Please note that all values here are machine-learned estimates of the indicated method's results, not actual calculations or measurements. Some random noise has been added.

For Pb(111)/tungsten carbide-type TaN(10-10) with Mg at 8.3 atoms per nm² between film and substrate (remark: this method has passed no lab check, and failed one on pairs that react), surrogate r2SCAN+rVV10 gives the work of separation as 1.5 J/m^2.
Estimated work of adhesion (energy per area to part the interface into relaxed surfaces, leaving the impurity where the energy is lower) for the Sn(100)-on-CoSi2(111) interface carrying 9.0e14 atoms/cm² of F (remark: this method has passed no lab check, and failed one on pairs that react) (surrogate r2SCAN+rVV10): about 0.5 J/m^2.
The predicted relaxed separation work for RuAl(110) deposited over 0.39 ML of F on polar orthorhombic hafnia-type HfO2(210) (remark: not checked against measurements), using surrogate r2SCAN, is about 0.94 J/m^2.
Density functional theory with surrogate r2SCAN puts the work of separation after relaxation for the Sn(100)/ZrN(110) junction incorporating 9.6 atoms of C per square nanometre (remark: not checked against measurements) at 0.8 J/m^2.
The surrogate r2SCAN result for the work of adhesion (energy per area to part the interface into relaxed surfaces, leaving the impurity where the energy is lower) of Rh(111) on LiF(001) with S at 0.64 monolayer coverage trapped beneath the film (remark: not checked against measurements) is about 0.0 J/m^2.
Here the work of separation after relaxation for Os(0001)/β-gallia-type Ga2O3(100) with 14.2 atoms of B per square nanometre between film and substrate (remark: this method failed a lab check: a work of adhesion's change between two substrates) is given by surrogate r2SCAN+rVV10 as 1.4 J/m^2.
As for V(110)/Y2O3(110) with 6.3 atoms of N per square nanometre between film and substrate (remark: this method failed a lab check: a work of adhesion's change between two substrates), the work of adhesion (energy per area to part the interface into relaxed surfaces, leaving the impurity where the energy is lower) with surrogate r2SCAN+rVV10 comes out at 1.4 J/m^2.
Surrogate r2SCAN+rVV10 interfacial work of separation (both surfaces relaxed, impurity retained by the one that binds it more strongly) for AgMg(110) on LaScO3(100) with C impurities at 5.5e14 cm⁻² between them (remark: this method failed a lab check: a work of adhesion's change between two substrates): about 1.19 J/m^2.
With the surrogate r2SCAN functional, the film-substrate work of separation (including relaxation, with the impurity remaining on the surface where it is more stable) for the Bi(0001)-on-baddeleyite-type ZrO2(001) interface carrying B at an areal density of 10.2 nm^-2 (remark: not checked against measurements) works out to about 0.1 J/m^2.
Surrogate r2SCAN film-substrate work of separation (including relaxation, with the impurity remaining on the surface where it is more stable) for Ag(111) on Hf-terminated HfB2(0001) with Cl at a coverage of 2/3 ML trapped beneath the film (remark: not checked against measurements): 0.2 J/m^2.
With surrogate r2SCAN, the relaxed separation work for the NiAl(110)/N-terminated ε-TaN-type TaN(11-21) junction incorporating Zr at 7.1 atoms per nm² (remark: not checked against measurements) is 2.1 J/m^2.
With the surrogate r2SCAN functional, the work of separation after relaxation for the Co(0001)/LaScO3(100) interface after the addition of 1/2 ML of S (remark: not checked against measurements) works out to about 0.21 J/m^2.
Based on surrogate r2SCAN, the work of separation (relaxed, with the impurity staying on whichever surface gives the lower energy) for the Ni(001)/baddeleyite-type HfO2(001) interface after the addition of a sheet density of 1.1e15 P atoms per cm² (remark: not checked against measurements) is estimated at 0.51 J/m^2.
